Surrogate-model predictions

Compound, Symmetry, Case, Functional, Remark, Result
ZrO2, P21/c, "Se migration by the vacancy mechanism, monoclinic, on O's site, paired with a vacancy of O, charge +2", ML-estimated r2SCAN meta-GGA, -, migration barrier 2.52 eV
2H-molybdenum disulfide, -, N–K complex (N_{S}–K_{Mo}), surrogate HSE06 hybrid DFT, -, binding energy (positive if they attract) (K_Mo(0) + N_S(-1) → K_Mo–N_S(-1)) 1.01 eV
wurtzite ZnO, P63mc, Cu on Zn's site next to Y on Zn's site, ML-HSE06 hybrid DFT, shallow levels aren't counted, transition level below conduction band (+1/0) 0.3 eV
sphalerite-type cadmium telluride, -, Sn–In complex (Sn_{Cd}–In_{Cd}), surrogate HSE06 hybrid DFT, shallow levels aren't counted, transition level above valence band (+3/+1) 0.62 eV
sapphire (alumina), -, Cu–Cu complex (Cu_{i}–Cu_{i}), estimated HSE06 hybrid DFT, -, binding energy (positive if they attract) (Cu_i(+2) + Cu_i(+2) → Cu_i–Cu_i(+4)) -1 eV
β-silicon nitride, -, Ge–Ca complex (Ge_{Si}–Ca_{Si}), ML-predicted HSE06 hybrid DFT, -, binding energy (positive if they attract) (Ca_Si(-2) + Ge_Si(-2) → Ca_Si–Ge_Si(-4)) -1.33 eV
zinc-blende indium phosphide, -, S–Be complex (S_{P}–Be_{In}), surrogate HSE06 hybrid DFT, -, binding energy (positive if they attract) (between neutral defects) 1.78 eV
c-indium oxide, -, N–Re complex (N_{i}–Re_{In}), ML-HSE06 hybrid DFT, -, binding energy (positive if they attract) (Re_In(+2) + N_i(0) → Re_In–N_i(+2)) 1.83 eV
GaN, P63mc, "Si migration by the interstitial mechanism, wurtzite, charge 0", surrogate r2SCAN meta-GGA, -, migration barrier 1.24 eV
TiO2, P42/mnm, "Cl migration by the vacancy mechanism, rutile, on O's site, paired with a vacancy of O, charge +1", ML-predicted r2SCAN meta-GGA, -, migration barrier 2.56 eV
3C-silicon carbide, -, S–Hf complex (S_{C}–Hf_{Si}), estimated HSE06 hybrid DFT, -, binding energy (positive if they attract) (Hf_Si(0) + S_C(+2) → Hf_Si–S_C(+2)) 0.33 eV
monoclinic HfO2, P21/c, B on Hf's site next to Ta on Hf's site, ML-HSE06 hybrid DFT, -, binding energy (positive if they attract) (B_Hf(+1) + Ta_Hf(+1) → B_Hf–Ta_Hf(+2)) 0.13 eV